a Bi₃Ta electrode on amorphous alumina, interfacial oxygen 4.5 nm⁻² was studied in ML-r²SCAN (remark: a learned potential made the glass), where its work of separation W_sep without relaxation equals 1.64 J/m^2.
a largely disordered Hf₃Ca electrode on amorphous hafnium silicate was studied in ML-r²SCAN (remark: a learned potential made the glass), where its work of separation W_sep without relaxation equals 3.50 J/m^2.
Within ML-r²SCAN, a crystalline NbTa electrode on amorphous hafnium oxide (remark: a learned potential made the glass) is found to have a work of separation W_sep without relaxation of 3.16 J/m^2.
NbZr on amorphous HfSiO4 was studied in ML-r²SCAN (remark: a learned potential made the glass), where its work of separation W_sep without relaxation equals 2.55 J/m^2.
an Y₃Ag electrode on amorphous hafnium oxide, interfacial oxygen 7 nm⁻² was studied in ML-r²SCAN (remark: a learned potential made the glass), where its work of separation W_sep without relaxation equals 3.74 J/m^2.
Al3Pb on amorphous ZrO2 was studied in ML-r²SCAN (remark: a learned potential made the glass), where its work of separation W_sep without relaxation equals 1.54 J/m^2.
Within ML-r²SCAN, TaIn on amorphous ZrO2 (remark: a learned potential made the glass) is found to have a work of separation W_sep without relaxation of 0.76 J/m^2.
Within ML-r²SCAN, a largely disordered MgAu electrode on amorphous zirconia (remark: a learned potential made the glass) is found to have a work of separation W_sep without relaxation of 2.34 J/m^2.
Within ML-r²SCAN, a Hf₃Pb electrode on amorphous alumina (remark: a learned potential made the glass) is found to have a work of separation W_sep without relaxation of 1.54 J/m^2.
Within ML-r²SCAN, a Cd₃Be electrode on amorphous silica (remark: a learned potential made the glass) is found to have a work of separation W_sep without relaxation of 0.26 J/m^2.
Within ML-r²SCAN, a Mo₃Hf electrode on amorphous silica (remark: a learned potential made the glass) is found to have a work of separation W_sep without relaxation of 2.30 J/m^2.
Within ML-r²SCAN, a Tl₃Mn electrode on amorphous alumina (remark: a learned potential made the glass) is found to have a work of separation W_sep without relaxation of 0.30 J/m^2.